Approximate values from a learned model for real and hypothetical materials:

With ML-r²SCAN+SOC, we obtain for C20H14F4P4O2 [P-1] a r2SCAN band gap with spin-orbit coupling of 3.55 eV.

With ML-HSE06, we obtain for P on Sn's site in YSnNbO6 [P-31c] (remark: further charges may be stable) a charge-state transition level (+/0) under the CBM of 0.82 eV.

With ML-r2SCAN, we obtain for NaAg5Ba3Fe3Al3As8P [Pmmn, orthorhombic] a cohesive energy of 3.64 eV per atom.

Calculations on Gd9NbRhO16 [C2/m, monoclinic] with ML-r2SCAN yield a r2SCAN-calculated gap in the absence of spin-orbit effects of 0.52 eV.

Calculations on Fr3KCa4H12 [P63mc] (at 300 K) with ML-r2SCAN yield a lattice thermal conductivity (k_L) of 1.93 W m-1 K-1.

With ML-r2SCAN, we obtain for GaMoRu2 [Fm-3m, cubic] a DOS at E_F with SOC of 0.71 per eV per atom.

Calculations on the interface of InxAl1−xAs (x = 0.3125) with InAs1−xPx (x = 0.875) grown on InP(001) with ML-HSE06+SOC yield an estimated band gap E_g of the first layer of 1.71 eV.

With ML-r²SCAN+rVV10 and r²SCAN, we obtain for Se8HCsN4O2 [P-1, triclinic] a frequency of the highest polar LO mode of 2996 cm⁻¹.